ML-r2SCAN meta-GGA predicts that WIr2Al8 (#71) has an estimated band gap of 0.00 eV.
ML-r2SCAN meta-GGA gives amorphous Sb14Se64S22 (remark: a learned potential made the glass) a static dielectric constant of 11.3.
ML-r2SCAN meta-GGA predicts that Mg4Pt5RhAu (#1) has a formation energy of -0.65 eV/atom.
ML-r2SCAN+rVV10 gives Hf2MgMnI6Cl6 (#2) an estimated band gap of 2.34 eV.
ML-r2SCAN+rVV10 gives antimony telluride (#166) a hole mass of 0.141 m_e.
ML-HSE06 with spin-orbit coupling where it matters, over all directions predicts that NbCoGe (#216) has a mean electron effective mass of 0.64 m_e.
ML-r2SCAN+rVV10 predicts that the (121) surface plane of SrLa3As4 (#13) has a work function of 4.15 eV.
an ML model of a dielectric-dependent hybrid with spin–orbit coupling gives the β-Ga1.5Al0.5O3/β-AlGa0.5In0.5O3 heterojunction, strained to β-Ga2O3 (−201) (remark: this method failed a lab check) a hole barrier from the first layer into the second of -0.26 eV.